All values below are estimates from a machine-learned model of what the named method would give, not calculations or measurements. Some random noise has been added.

If ML-DFT-r2SCAN is used for the Ir(111)/HfO2(111) (baddeleyite structure) interface after the addition of 9.2 atoms/nm² of Ti (remark: not checked against measurements), the resulting work of separation after relaxation is 1.9 J m-2.
For the Au(111)/YOF(0001) (rhombohedral oxyfluoride type) boundary decorated with F at 0.71 monolayer coverage (remark: not checked against measurements), ML-DFT-r2SCAN gives the relaxed film-substrate work of separation as about 0.77 J m-2.
For reference, the ML-DFT-HSE06 binding energy of the complex (> 0 is attractive) for neutral defects for Se_{Ge}–Ta_{Ge} in zinc-blende Si0.5Ge0.5 (an ordered alloy) is 1.15 eV.
With ML-DFT-r2SCAN, the segregation energy (energy change on moving the dopant from inside the semiconductor to its most stable interface site) for a single Sn atom replacing Si sitting between the IrSn2 film and the Si(110) surface (remark: an idealized interface) is -0.4 eV.
The predicted binding energy (positive if they attract) (between neutral defects) for the Re-S pair (ReIn–SP) in zinc blende InP, using ML-DFT-HSE06, is 0.21 eV.
This section concerns Se on O's site next to interstitial Ta in HfZrO4 (Pc, an ordered alloy), whose complex binding energy (energy cost of separating the pair) for neutral defects in ML-DFT-HSE06 is 0.61 eV.
Note on a P dopant on a N site complexed with a P dopant on a N site in zinc blende boron nitride: binding energy (neutral defects, positive if bound) with ML-DFT-HSE06 is 1.0 eV.
The ML-DFT-HSE06 value of the interstitial detachment energy (cost of moving the added interstitial far from the cluster, all species neutral) for the complex formed when a single N interstitial joins a vacancy decorated with four Ga on adjacent substitutional sites in diamond cubic silicon is 3.45 eV.
The ML-r2SCAN+rVV10 value of the work of adhesion (energy per area to part the interface into relaxed surfaces, leaving the impurity where the energy is lower) for the Pt(111)/YF3(010) (β-YF3 type) boundary decorated with C impurities at 2.7e14 cm⁻² (remark: this method failed a lab check: a work of adhesion's change between two substrates) is about 0.39 J m-2.
Note on the Au(001)/HfSiO4(100) (zircon type) junction incorporating O at 1/4 monolayer coverage (remark: not checked against measurements): relaxed work of separation with ML-DFT-r2SCAN is 0.8 J m-2.
With the ML-DFT-r2SCAN functional, the segregation energy (energy change on moving the dopant from inside the semiconductor to its most stable interface site) for interstitial Cr at the junction of Pt and Ge(110) (remark: an idealized interface) works out to -2.9 eV.
For the vacancy-bromine pair (V<sub>F</sub>–Br<sub>F</sub>) in cubic calcium fluoride (Fm-3m, cubic), the binding energy E<sub>b</sub> (positive means attraction) for neutral defects expected from ML-DFT-HSE06 is about 0.66 eV.
For Cu3Au(111) bonded to Al-terminated Ti2AlN(0001) (211 MAX type) with H at an areal density of 3.0 nm^-2 in between (remark: not checked against measurements), we find the ML-DFT-r2SCAN separation energy per unit area (after relaxation, impurity kept on the side that minimizes the energy) to be about 2.3 J m-2.
In the ML-DFT-r2SCAN description of Ge substituting for Si at the buried interface of RhSi-covered Si(001) (remark: an idealized interface), the segregation energy (energy change on moving the dopant from inside the semiconductor to its most stable interface site) is -0.3 eV.
With exchange and correlation described by ML-DFT-HSE06, the E<sub>b</sub> (neutral defects, energy released on pairing) for F on O's site next to Na on Zr's site in monoclinic ZrO2 (P21/c) is 5.5 eV.
Method: ML-DFT-r2SCAN; property: segregation energy per atom (most stable interface position minus a position inside the semiconductor); structure: Ge on the Si sublattice at an interface site in the a-Lu0.8Ti0.2O1.6/Si(001) stack (remark: an idealized interface; a learned potential made the glass); value: -0.1 eV.
For Cd on Ge's site next to interstitial Cr in diamond-cubic Ge (Fd-3m), the ML-DFT-HSE06 binding energy (positive if they attract) (between neutral defects) is 1.9 eV.
